Machine-learning estimates for known or invented materials

ML-r2SCAN+rVV10 run on interface between Bi (0001) and Ti-terminated Ti₅Si₃ (101̄1) (remark: this method failed a lab check) finished: interface separation energy = 1.79 J m⁻²
ML-r2SCAN+rVV10 run on interface between Pb (001) and CaF₂ (111) (remark: this method failed a lab check) finished: interface separation energy = 0.24 J m⁻²
ML-r2SCAN+rVV10 run on interface between Mo (110) and WSi₂ (110) (remark: this method failed a lab check) finished: interface separation energy = 5.01 J m⁻²
ML-r2SCAN+rVV10 run on interface between AgMg (110) and α-cristobalite-structured SiO₂ (001) (remark: this method failed a lab check) finished: interface separation energy = 1.95 J m⁻²
ML-r2SCAN+rVV10 run on interface between Al₃Sc (111) and brookite-structured TiO₂ (110) (remark: this method failed a lab check) finished: interface separation energy = 1.44 J m⁻²
ML-r2SCAN+rVV10 run on K(110) on Mo2C(111) (ζ-Fe2N structure) (remark: this method failed a lab check) finished: interface separation energy = 1.15 J m⁻²
ML-r2SCAN+rVV10 run on interface between Ga (010) and B-terminated HfB₂ (0001) (remark: this method failed a lab check) finished: interface separation energy = 2.99 J m⁻²
ML-r2SCAN+rVV10 run on interface between Cu₃Au (111) and polar orthorhombic hafnia-structured ZrO₂ (210) (remark: this method failed a lab check) finished: interface separation energy = 1.05 J m⁻²
ML-r2SCAN+rVV10 run on Nb(110) on HfGeO4(112) (scheelite structure) (remark: this method failed a lab check) finished: interface separation energy = 2.78 J m⁻²
ML-r2SCAN+rVV10 run on interface between Cu (111) and Ti-terminated TiB₂ (0001) (remark: this method failed a lab check) finished: interface separation energy = 4.41 J m⁻²
ML-r2SCAN+rVV10 run on interface between TiN (001) and HfC (110) (remark: this method failed a lab check) finished: interface separation energy = 2.92 J m⁻²
ML-r2SCAN+rVV10 run on Hf(0001) on PtCoO2(11−20) (delafossite structure) (remark: this method failed a lab check) finished: interface separation energy = 5.18 J m⁻²